Predictions of a model fitted to DFT for known or invented materials (not first-principles results):

ML-DFT (r2SCAN) run on Hf1 In3 La12 (No. 2) finished: reflectivity (633 nm) = 66.2 %